Rough figures, taken from calculations and perturbed at random

MgO (space group Fm-3m), B on Mg's site next to Ga on Mg's site; approximate HSE (remark: B_Mg–Ga_Mg(-2) has rearranged away from the named sites; B_Mg–Ga_Mg(-3) has rearranged away from the named sites; the host may rearrange around B_Mg–Ga_Mg(-3); some electrons of B_Mg–Ga_Mg(-3) may be the host's own); (2-/3-) level's depth below the conduction band minimum -0.17 eV